Q: What does ML-r2SCAN give for a-ZrO2 with a VCo overlayer (remark: a learned potential made the glass)?
A: The unrelaxed work of separation is 3.1 J/m^2.

Task: estimate the ML-r2SCAN result for a-ZrO2 with a largely disordered IrLu overlayer (remark: a learned potential made the glass).
Answer: unrelaxed work of separation 4.8 J/m^2

Q: What does ML-r2SCAN give for largely disordered RuY on amorphous HfO2 with 4.5 O/nm² between them (remark: a learned potential made the glass)?
A: The unrelaxed work of separation is 3.8 J/m^2.

Task: estimate the ML-r2SCAN result for a-HfSiO4 with a largely disordered Ni3Zr overlayer, interfacial oxygen 7 nm⁻² (remark: a learned potential made the glass).
Answer: unrelaxed work of separation 2.3 J/m^2